crystal	symmetry	theory	electron effective mass m$_{n}$* (density of states) [mₑ]
orthorhombic Cs$_{3}$ThPH$_{10}$	P222	ML-DFT-r2SCAN	3.0